Estimated by a model fitted to DFT

* hexagonal boron nitride, (Y_B–Si_N) defect complex: ML-estimated DFT-HSE06 (remark: shallow levels aren't counted) (3+/2+) triple donor level above the valence band 0.83 eV
* Si2N2O (Cmc21), Be on Si's site next to interstitial F: estimated DFT-HSE06 (remark: shallow levels aren't counted) (+/0) donor level above the valence band 0.52 eV
* wurtzite zinc oxide, (Ti_Zn–Ge_Zn) defect complex: ML-DFT-HSE06 (remark: shallow levels aren't counted) (2+/+) double donor level above the valence band 2.3 eV
* 4H-silicon carbide, (Pd_C–B_Si) defect complex: ML-predicted DFT-HSE06 (remark: shallow levels aren't counted) (+/0) donor level above the valence band 1.15 eV
* 2H-tungsten disulfide, (Zn_W–Ti_W) defect complex: ML-estimated DFT-HSE06 (remark: shallow levels aren't counted) (2−/3−) triple acceptor level above the valence band 1.31 eV
* monoclinic zirconia, (Mnᵢ–Ge_Zr) defect complex: ML-DFT-HSE06 (remark: shallow levels aren't counted) (+/0) donor level above the valence band 3.46 eV
* C-type yttrium oxide, (Ga_Y–B_Y) defect complex: ML-predicted DFT-HSE06 (remark: shallow levels aren't counted) (0/2−) transition level above the valence band 4.83 eV
* hafnon (hafnium silicate), (Zr_Hf–As_O) defect complex: estimated DFT-HSE06 (remark: shallow levels aren't counted) (3+/2+) triple donor level above the valence band 1.67 eV
* c-silicon, (Pd_Si–P_Si) defect complex: ML-estimated DFT-HSE06 (remark: shallow levels aren't counted) (+/0) donor level above the valence band 0.55 eV
* cubic indium phosphide (No. 216), (Nᵢ–Nb_In) defect complex: ML-DFT-HSE06 (remark: shallow levels aren't counted) (0/−) acceptor level above the valence band 1.35 eV
* zinc-blende gallium phosphide (No. 216), (W_Ga–La_Ga) defect complex: surrogate DFT-HSE06 (remark: shallow levels aren't counted) (2+/+) double donor level above the valence band 0.57 eV
* 2H-aluminum nitride, (Mnᵢ–V_N) defect complex: estimated DFT-HSE06 (remark: shallow levels aren't counted) (2+/+) double donor level above the valence band 2.61 eV
* CaF2 (Fm-3m), B on Ca's site next to Mg on Ca's site: ML-predicted DFT-HSE06 (remark: shallow levels aren't counted) (−/2−) double acceptor level above the valence band 9 eV
* α-beryllium oxide, (V_O–S_O) defect complex: ML-predicted DFT-HSE06 (remark: shallow levels aren't counted) (0/2−) transition level above the valence band 8.03 eV
* zinc-blende cadmium telluride, (Crᵢ–F_Te) defect complex: ML-estimated DFT-HSE06 (remark: shallow levels aren't counted) (3+/2+) triple donor level above the valence band 0.05 eV
* wurtzite gallium nitride (No. 186), (Mn_Ga–Fe_Ga) defect complex: ML-estimated DFT-HSE06 (remark: shallow levels aren't counted) (0/−) acceptor level above the valence band 1.59 eV
* cubic diamond (carbon), (Feᵢ–Clᵢ) defect complex: ML-estimated DFT-HSE06 (remark: shallow levels aren't counted) (−/2−) double acceptor level above the valence band 5.21 eV
* 2H-molybdenum disulfide (No. 194), (Niᵢ–Niᵢ) defect complex: ML-predicted DFT-HSE06 (remark: shallow levels aren't counted) (2+/+) double donor level above the valence band 0.32 eV
* 2H-tungsten diselenide, (S_Se–N_Se) defect complex: estimated DFT-HSE06 (remark: shallow levels aren't counted) (0/−) acceptor level above the valence band 0.3 eV
* HfZrO4 (Pc), Ag on Zr's site next to Zn on Zr's site, an ordered alloy: ML-estimated DFT-HSE06 (remark: shallow levels aren't counted) (2+/+) double donor level above the valence band 0.32 eV
* IGZO (InGaZnO₄) (No. 10), (Fᵢ–Ag_Zn) defect complex, ordered alloy: ML-predicted DFT-HSE06 (remark: shallow levels aren't counted) (+/0) donor level above the valence band 0.24 eV
* β-gallium oxide (No. 12), vanadium at an interstitial site paired with a Sr atom occupying a Ga lattice site: surrogate DFT-HSE06 (remark: shallow levels aren't counted) (2+/+) double donor level above the valence band 2.37 eV
* monoclinic hafnium oxide (No. 14), (Nb_Hf–B_Hf) defect complex: estimated DFT-HSE06 (remark: shallow levels aren't counted) (0/−) acceptor level above the valence band 4.13 eV
* theta-alumina, (Si_Al–Be_Al) defect complex: ML-estimated DFT-HSE06 (remark: shallow levels aren't counted) (0/2−) transition level above the valence band 6.54 eV
* zinc-blende SiGe, (Mg_Ge–Ag_Si) defect complex, ordered alloy: estimated DFT-HSE06 (remark: shallow levels aren't counted) (−/2−) double acceptor level above the valence band 0.7 eV
* β-Si3N4 (P63/m), Lu on Si's site next to interstitial Na: ML-DFT-HSE06 (remark: shallow levels aren't counted) (0/2−) transition level above the valence band 5.23 eV
* tetragonal SrTiO3 (I4/mcm), C on O's site next to Re on Sr's site: ML-estimated DFT-HSE06 (remark: shallow levels aren't counted) (5+/4+) transition level above the valence band 2.43 eV
* alpha-quartz silica (No. 154), (Sn_Si–Sn_Si) defect complex: ML-estimated DFT-HSE06 (remark: shallow levels aren't counted) (0/−) acceptor level above the valence band 5.94 eV
* zinc-blende gallium antimonide, (W_Ga–K_Ga) defect complex: estimated DFT-HSE06 (remark: shallow levels aren't counted) (+/0) donor level above the valence band 0.06 eV
* ceria (CeO2) (Fm-3m), Sn on Ce's site next to interstitial Na: estimated DFT-HSE06 (remark: shallow levels aren't counted) (+/0) donor level above the valence band 3.11 eV
* tetragonal germanium dioxide, (Niᵢ–Na_Ge) defect complex: surrogate DFT-HSE06 (remark: shallow levels aren't counted) (−/2−) double acceptor level above the valence band 3.3 eV
* rock-salt magnesium oxide, (V_Mg–In_Mg) defect complex: ML-DFT-HSE06 (remark: shallow levels aren't counted) (+/0) donor level above the valence band 0.39 eV